Surrogate-model predictions

With ML-estimated hybrid DFT (HSE06), we obtain for a defect pair of a Ga dopant on a Si site and vanadium at an interstitial site in 4H-SiC (remark: shallow levels aren't counted) a trap level E_t − E_v (0/-1) of 2.9 eV.